Machine-learning estimates, not calculations

compound  symmetry  system  functional  remark  result
hexagonal La2O3  P-3m1  N on O's site next to S on O's site  estimated HSE06  -  pair binding energy at total charge +7 0.77 eV
zinc-blende InP  -  complex of one In atom in an interstitial position and a single F interstitial at nearest-neighbour separation  surrogate HSE06  -  binding energy of the neutral pair 1.79 eV
beta-Ga2O3  -  C_i defect adjacent to a vacancy on the Ga sublattice  ML-estimated HSE06  -  binding energy of the pair in charge state +2 4.12 eV
CdTe  F-43m  Cu_int with charge 0, zinc-blende  ML-estimated HSE06  -  diffusion barrier 0.39 eV
alpha-Al2O3  -  interstitial Co next to interstitial Co  ML-estimated HSE06  shallow levels aren't counted  +2/+1 charge-state transition energy above the VBM 6.07 eV
SiC  F-43m  0 state of interstitial Ti atoms, 3C  surrogate HSE06  -  long-range migration barrier 2.31 eV
fluorite-type NiSi2  -  Ga_Ni bound to a nearest-neighbour Ni vacancy  ML-estimated r2SCAN  -  migration energy 3.48 eV
crystalline InGaZnO4, with Ga and Zn ordered in rows  -  Fe on In's site next to La on In's site  estimated HSE06  -  binding energy of the pair in charge state 0 0.16 eV
hexagonal GaN  -  N monovacancy adjacent to Lu occupying one Ga site  ML-predicted HSE06  -  binding energy in the neutral charge state 0.78 eV
GeO2  -  Mo(i), q = 0, rutile  surrogate HSE06  -  kinetic barrier to long-range diffusion 1.7 eV
polar orthorhombic HfO2  -  F atom occupying an O site beside C substituting for Hf  ML-HSE06  shallow levels aren't counted  +2/+1 ionization level above the VBM 0.85 eV
GaSb  -  interstitially diffusing Ge carrying total charge 0, zinc-blende  estimated HSE06  -  kinetic barrier to long-range diffusion 0.7 eV
monoclinic zirconia  -  defect pair of vanadium at an interstitial site and a Ba atom occupying a Zr lattice site  surrogate HSE06  shallow levels aren't counted  (-3/-2) CTL above the VBM 5.14 eV
zircon-type ZrSiO4  -  complex of Ba at a Si site and a Cl_i interstitial  ML-HSE06  -  neutral complex dissociation energy 2.76 eV
wurtzite BeO  -  Li in place of one Be atom next to Zn on the Be site  ML-estimated HSE06  -  complex binding energy with E_F at mid-gap -0.05 eV
rutile SnO2  -  single Si atom replacing Sn adjacent to F at an interstitial site  ML-predicted HSE06  shallow levels aren't counted  0/-1 transition level relative to the CBM (downward) 1.27 eV